Values estimated by a neural network (not simulated directly):

ML-r2SCAN gives a neutral Zn vacancy in Y3Si4Zn2 in Pmc21 (Zn-rich) an energy of formation of 1.1 eV.
ML-r2SCAN gives NiAsAcO6 in P312 a bulk modulus B0 of 160 GPa.
ML-r2SCAN predicts that Ca₄MgZnGa₂ in R3̄m has a ΔHf of -0.3 eV atom⁻¹.
ML-r2SCAN predicts that MgCo₄Sn₆ in I4̄2m has a Drude plasma frequency of 2.7 eV.
ML-r2SCAN gives Li₄GeC₄ in I4/mmm an estimated band gap of 0.0 eV.
ML-r²SCAN+rVV10 gives the (100) surface of AcHfAsO₂ in Pnma a valence band maximum below the vacuum level of 4.0 eV.
ML-r2SCAN predicts that ordered PdSn₀.₂₅Ge₀.₇₅ in Pm has a ΔHf of -0.4 eV atom⁻¹.
ML-r²SCAN+rVV10 with HSE06 band edges predicts that I4/m Ti5Se4(100) on Imma Zn2SnO4(001) [spinel (100)] (remark: this method failed a lab check) has an electron barrier height of -0.1 eV.
ML-HSE06 gives the (110) surface of CdP2 in I4122 (from the bulk band edges) a valence band maximum below the vacuum level of 4.6 eV.
ML-r²SCAN with HSE06 band edges predicts that O_F in YF₃ in Pnma (Δμ at the growth limit of lowest defect ΔHf) (remark: further charges may be stable) has a formation energy for EF in the middle of the band gap of 0.8 eV.
ML-r²SCAN+rVV10 gives a-Ga–Si–As–Te (23 at.% Ga, 25 at.% Si, 25 at.% As and 27 at.% Te) (remark: a learned potential made the glass) a formation energy E_f of -0.1 eV atom⁻¹.
ML-r2SCAN predicts that the (111) surface of YPS in Pnma has a surface formation energy of 0.8 J/m^2.